Predictions of a model fitted to DFT for real and hypothetical materials (not calculations):

compound & space group & system & functional & remark & result \\
\hline
Si3O4 & P42/mbc & - & ML-r2SCAN meta-GGA & - & static k value 7.2 \\
lanthanum selenide (La5Se2) & C2/c & - & ML-r2SCAN meta-GGA & - & ρ(300 K) 274 uOhm cm \\
Sr4Hf2Sc2CdO12 (001) surface & I4/m & - & ML-r2SCAN meta-GGA & - & valence band maximum below the vacuum level 4.70 eV \\
a-Y0.39Si0.33La0.28OxNy (N/(N+O) = 0.23) & - & - & an ML model of a learned potential & - & density ρ 4.90 g/cm³ \\
a-Sc2O3-Na2O-SiO2 (32.3 mol% Sc2O3 and 25.2 mol% Na2O, balance SiO2) & - & - & ML-HSE06 hybrid DFT & a learned potential made the glass & predicted band gap (tail states included) 5.26 eV \\
β-Al0.75Ga1.25O3/β-Al1.5In0.25Ga0.25O3 on β-Al0.25Ga1.75O3(−201) & - & - & an ML model of a dielectric-dependent hybrid + SOC & this method failed a lab check & valence band step from the second layer to the first layer 0.05 eV \\
Y-W-Ir compound Y2WIr3 & R-3m & tungsten interstitial migration, path: the easiest & ML-r2SCAN on a learned potential's paths & - & migration energy barrier 0.98 eV \\
amorphous B47Al29Zn24 oxide & - & - & ML-r2SCAN+rVV10 & a learned potential made the glass & density ρ 3.11 g/cm³ \\
a-SiO2-La2O3-Al2O3-Ta2O5 (24.8 mol% La2O3, 13.5 mol% Al2O3 and 12 mol% Ta2O5, balance SiO2) & - & - & ML-HSE06 hybrid DFT & a learned potential made the glass & predicted band gap (tail states included) 5.46 eV \\
a-Al0.73Hf0.11La0.09Si0.07OxNy (N/(N+O) = 0.17) & - & - & ML-r2SCAN+rVV10 & a learned potential made the glass & formation energy E_f -2.96 eV/atom \\
a-ZrO2-BaO-B2O3 (39.8 mol% BaO and 17 mol% B2O3, balance ZrO2) & - & - & ML-r2SCAN with HSE06's shift & a learned potential made the glass; this method failed a lab check & predicted band gap energy by the Tauc method 5.40 eV \\
Ba10Mg2Cd3W5O30 & C2/m & - & ML-r2SCAN+U & - & electron band mass 2.03 mₑ \\
NbB2/InAlAs2(110) metal-semiconductor junction & - & - & ML-r2SCAN meta-GGA & - & energy per unit interface area 1.38 J m⁻² \\
a-Ga17Ge10Te73 & - & - & ML-r2SCAN+rVV10 & a learned potential made the glass & density ρ 5.43 g/cm³ \\
francium lanthanum fluoride (Fr2LaF5) & P4/mmm & - & ML-r2SCAN+U & - & hole mass 4.4 mₑ \\
barium hafnium chromium sulfide (BaHf2Cr10S20) & P3m1 & - & ML-r2SCAN meta-GGA & - & heat of formation -1.26 eV/atom \\
Sc0.8Sm0.2O1.5/GaN stack & - & - & ML-r2SCAN with hybrid band edges & a learned potential made the glass; this method failed a lab check; 4f levels left out & conduction band step from the semiconductor to the insulator 1.62 eV \\
samarium magnesium germanide (Sm2MgGe2) & Cmmm & (130) facet & ML-r2SCAN meta-GGA & - & surface energy per unit area 1.07 J m⁻² \\
Pd solute in hcp Co at 400 K & - & - & ML-r2SCAN meta-GGA & - & grain boundary segregation free energy -0.27 eV \\
Fr4RuO5 & I4 & - & ML-r2SCAN meta-GGA & - & clamped-ion dielectric permittivity ε(∞) 4.17 \\
Sr-Hg-Zn compound SrHg2Zn2 & I4/mmm & - & ML-r2SCAN meta-GGA & - & ρ(300 K) 21.5 uOhm cm \\
Au(001)/Li2O(110) (antifluorite type) interface & - & - & ML-r2SCAN+rVV10 with HSE06 band edges & - & n-type barrier height 4.20 eV \\
junction between In0.3125Ga0.6875P0.0625Sb0.9375 and InAs (substrate: AlAs(001)) & - & - & ML-HSE06 + SOC & this method failed a lab check & conduction band step from the first layer to the second layer -0.58 eV \\
protactinium gallium palladium carbide (Pa2Ga3Pd5C5) & P-3 & - & ML-r2SCAN meta-GGA & - & plasma energy ħω_p 3.09 eV \\